Estimates, from a fitted model

For each compound: ML-estimated total thermal conductivity [W/(m K)]; ML-estimated Debye θ [K]; ML-estimated bulk modulus [GPa]
H$_6$NaO$_7$Tc, 1.53 331 22.9
CdRh2Se4, 3.61 220 96
Ca$_6$H$_2$I$_{17}$Tl$_3$, 0.405 111 13.3
Cu$_{0.88}$Ag$_{0.1}$In$_{0.94}$Ga$_{0.06}$Te$_2$, 2.42 193 42.1
intermetallic ZrRhGa, 8.7 287 149
lithium silver aluminum oxide Li$_{0.68}$Ag$_{0.32}$AlO$_2$ (Pna2$_1$, No. 33), 3.02 534 94
intermetallic KZnBi, 2.11 171 26.3
LiLu(WO4)2 (C2/c), 3.00 327 123
EuTa3O9, 3.12 409 176
strontium titanium cobalt oxide Sr$_{10}$TiCo$_6$O$_{21}$, 2.14 394 125
Li$_3$MnN$_3$NaO, 3.28 512 59
ClCoO$_7$P$_2$, 3.09 432 54
Na4Al3Ni3, 42.6 286 33.8
Na5Er4Mn4O16F (I-4), 2.16 478 127
Cu2MnO3, 4.85 358 94
cesium yttrium cadmium telluride CsYCdTe$_3$, 0.71 143 19.7
Mn$_{1.071}$Ag$_{0.016}$Cu$_{0.004}$Zn$_{0.009}$Te, 2.09 190 38.0
Cu2Na2O7SiTi, 2.43 469 86
CsNa$_5$Pt$_3$S$_3$Te$_3$, 1.15 181 32.4
Al$_2$BaGeS$_6$ (R3, No. 146), 1.02 291 38.6
potassium tantalum fluoride K$_3$Ta$_2$F$_{13}$, 1.25 199 20.6
CeOS$_2$Sb, 0.91 256 68
BrErTe, 1.81 160 25.1